Surrogate-model predictions for possibly hypothetical materials:

At the ML-r2SCAN+rVV10 with HSE06 band edges level, CuPd(110) on top of WO3(−101) (monoclinic tungsten trioxide type) shows a Schottky barrier Φn of 0.1 eV.